Estimates for ideal, clean interfaces

When cubic ZnAl2O4(111) on rhombohedral MoS2(0001) is calculated with ML-estimated r²SCAN+rVV10, the ideal work of separation is 1.01 J/m^2.

We ran ML-estimated r²SCAN+rVV10 on P63/mmc La(0001) on Fm-3m Ir(111) and found that its ideal work of separation is 4.43 J/m^2.